Machine-learning estimates, not calculations

Q: What does estimated HSE06 hybrid DFT give for a complex of Cl on the C site and F on the Si site in 3C-carborundum?
A: The pairing energy for Cl_C²⁺ + F_Si⁺ ⇌ (Cl_C–F_Si)³⁺ (positive means attraction) is 2.25 eV.

Q: What does ML-r2SCAN meta-GGA give for vacancy-mediated Lu diffusion on the Hf sublattice in monoclinic hafnium(IV) oxide (5- charge state)?
A: The migration barrier is 2.89 eV.

Q: What does surrogate HSE06 hybrid DFT give for Ti on Al's site next to interstitial Na in alpha-Al2O3 (space group R-3c)?
A: The pairing energy for Ti_Al⁰ + Naᵢ⁺ ⇌ (Ti_Al–Naᵢ)⁺ (positive means attraction) is 0.14 eV.

Q: What does ML-HSE06 hybrid DFT give for a complex of Mo on the Ga site and Sn on the Ga site in monoclinic gallium sesquioxide (remark: shallow levels aren't counted)?
A: The double donor level (+/2+) above Ev is 2.8 eV.

Task: estimate the ML-predicted HSE06 hybrid DFT result for interstitial Al diffusion in monoclinic zirconium(IV) oxide (1- charge state).
Answer: migration barrier 2.11 eV

Q: What does estimated r2SCAN meta-GGA give for interstitial W diffusion in diamond-cubic elemental silicon (neutral charge state)?
A: The migration barrier is 1.91 eV.